In place of calculations or measurements, all entries below give a machine-learned model's estimate of what the named method would yield. Some random noise has been added.

When the nearest-neighbour configuration of a vacant O site and the Cl_O substitutional defect in bixbyite Y2O3 is treated with surrogate HSE06, the binding energy (cost of moving the two defects far apart, all species neutral) is 0.1 eV.
Modelling a film of TiN(001) on fluorite-type NiSi2(110) with P impurities at 2.4e14 cm⁻² at the interface (remark: not checked against measurements) with surrogate r2SCAN, one finds that the work of separation after relaxation is 0.52 J/m2.
The table lists the surrogate r2SCAN segregation energy per dopant atom for the Au2Ga/Si(110) heterointerface hosting an interstitial Ag atom (remark: an idealized interface) as about -2.5 eV.
For the 1NN complex of an extra Ag atom between lattice sites with a single Al interstitial in BN (P63/mmc), the surrogate HSE06 neutral-pair binding energy (positive when the pair is more stable than its separate neutral parts) is about 2.18 eV.
Density functional theory with surrogate r2SCAN puts the minimum segregation energy (interface minus semiconductor interior, at the most favourable site) for an extra Ag atom between lattice sites in the interfacial region of ScAl3/SiGe(001) (remark: an idealized interface) at about -2.4 eV.
